ML estimates for materials that may not exist.

Calculations on hexagonal NiB15 (P-6m2) with ML-DFT (r2SCAN) yield a plasma energy of 2.8 eV. With ML-DFT (r2SCAN), we obtain for cubic RhFe4Nb (F-43m) a plasma energy of 2.9 eV. With ML-DFT (r2SCAN), we obtain for orthorhombic AgAl5SrS (Immm) a plasma energy of 3.9 eV. Calculations on tetragonal RuGe2 (I4/mcm) with ML-r²SCAN, from the Fermi surface yield an average plasma frequency of 5.3 eV.